* (114) Bi2O2S surface [I4/mmm], from the bulk band edges: ML-HSE ionization potential 5.25 eV
* Zr31Ge7Sb7As [P4/mcc]: ML-r²SCAN ωp 2.55 eV